formula; symmetry; functional; absorptive part ε_2 of the complex permittivity for 633 nm light
monoclinic Sr17YHfGe6P7; P2/m, no. 10; ML-r2SCAN meta-GGA; 8
FeCoGe2; P6/mmm; ML-r2SCAN meta-GGA; 18
tetragonal La2TiRh3Sn4; P-4m2, no. 115; ML-r2SCAN meta-GGA; 16
PdAl; Pm-3m; ML-r2SCAN meta-GGA; 1
monoclinic CaRu3As; P2/m, no. 10; ML-r2SCAN meta-GGA; 28
tetragonal MnFeCu4Ni2; P4/mmm, no. 123; ML-r2SCAN meta-GGA; 23
trigonal EuCo2Sb2; P-3m1, no. 164; ML-r²SCAN+rVV10; 13
tetragonal BaCo2W2; P4/nmm, no. 129; ML-r2SCAN meta-GGA; 21
Sr2Pd3AuGa4; P-4m2; ML-r2SCAN meta-GGA; 12
orthorhombic Ca6GaAl5; Cmmm, no. 65; ML-r2SCAN meta-GGA; 17
tetragonal Pd3Pt3RhAu; I4mm, no. 107; ML-r2SCAN meta-GGA; 22
tetragonal Sr2Mg3NiAl4; P-4m2, no. 115; ML-r2SCAN meta-GGA; 14